Within ML-r2SCAN, (BaO)0.511(GeO2)0.378(P2O5)0.111 glass (remark: a learned potential made the glass) is found to have a low-frequency dielectric constant of 10.6. Within ML-r2SCAN, the (201) surface of Nb6PtHg [Pm-3] is found to have a vacuum work function of 4.13 eV. Tl2HgCdInTa3O14 [C2/m] was studied in ML-r2SCAN, where its high-frequency dielectric constant ε_∞ (r2SCAN) equals 5.94. (WO3)0.4(Al2O3)0.176(SiO2)0.329(ZnO)0.094 glass was studied in ML-r2SCAN (remark: a learned potential made the glass), where its low-frequency dielectric constant equals 6.65. Within ML-HSE06 + spin-orbit coupling, Zn0.75Cd0.25S0.75Te0.25/Zn0.5625Mg0.4375S, strained to Zn0.75Mg0.25S (001) (remark: this method failed a lab check) is found to have a VBO (first layer relative to the second layer) of 1.41 eV. Within an ML model of a dielectric-dependent hybrid + spin-orbit coupling, β-Al0.5In0.5GaO3/β-AlIn0.25Ga0.75O3, strained to β-In0.25Ga1.75O3 (010) (remark: this method failed a lab check) is found to have a CBO (second layer relative to the first layer) of 0.66 eV. Within ML-r2SCAN+rVV10 with HSE06 band edges, a substitutional tin impurity at the arsenic site (SnAs) in MgCdGe2As4 [No. 82] (remark: further charges may be stable) is found to have a charge-state transition level (0/-) referenced to the VBM of 0.53 eV. Cs2KPu3O12 [No. 166] was studied in ML-r2SCAN+U, where its bulk modulus B equals 45.7 GPa. Within ML-r2SCAN with HSE06 band edges, Zn on Na's site in ZnNaSH [P4/nmm] (in the growth that favours it most) (remark: further charges may be stable) is found to have an E_form (E_F at midgap) of 1.47 eV. Within ML-r2SCAN+rVV10, ErSI [No. 59] (at 300 kelvin) is found to have a lattice contribution to thermal conductivity in the isotopically pure limit of 2.71 W/(m K). Within ML-r2SCAN+rVV10 with HSE06 band edges, an InGaO3(11-20) (P63/mmc)/CuAlTe2(110) (I-42d) heterostructure is found to have a VBO (film relative to the substrate) of -2.90 eV. Ta4Ti4IrPdSe4 [No. 63] was studied in ML-r2SCAN, where its predicted band gap E_g equals 0.00 eV. the Sb(0001)/CuAl2-structured Ta2Si(101) interface was studied in ML-r2SCAN+rVV10 (remark: this method failed a lab check), where its ideal work of separation equals 1.84 J/m². Ba8Sb4OF2 [No. 8] was studied in ML-r2SCAN+rVV10, where its effective hole mass equals 0.74 mₑ. La2InNbO7 [No. 74] was studied in ML-HSE06, on the structure from r2SCAN, where its optical dielectric constant equals 4.42. Vacancy-mediated nitrogen self-diffusion in Y2Zr2N3 [No. 12] (path: the easiest) was studied in ML-r2SCAN on a learned potential's paths, where its migration barrier equals 2.84 eV.